These calculated values have been blurred a little, so none is exact

Formula & Space group & System & Theory & Remark & Result \\
\hline
monoclinic HfO2 & - & C-on-O substitution with the Si-on-Hf substitution as its nearest neighbour & approximate HSE06 & C_O–Si_Hf(+6) has rearranged away from the named sites; C_O–Si_Hf(+6) may not be converged & +6/+4 thermodynamic level (from VBM) 1.79 eV \\
4H-SiC & - & B_C-F_i complex & approximate HSE06 & B_C–F_i(+4) may not be converged & +4/+2 ionization level above the VBM 0.93 eV \\
HfZrO4 & Pc & Ti at a site normally held by Hf immediately neighbouring a single La atom replacing Hf, an ordered alloy & approximate HSE06 & the host may rearrange around La_Hf–Ti_Hf(+1) & E(+1/0) − E_VBM 0.54 eV \\
β-Ga2O3 & - & N_O-V_O complex & approximate HSE06 & - & energy of the +3/+2 transition above the valence band top 1.16 eV \\